Machine-learning estimates, not calculations

ML-r²SCAN+rVV10 gives the holmium monosulfide (100) [Fm-3m]/Ir3Si(101) [I4/mcm] interface a work of separation of 2.6 J/m².

ML-r²SCAN+rVV10 predicts that the nickel chloride (0001) [R-3m]/potassium oxide (111) [Fm-3m] interface has a work of separation of 0.3 J/m².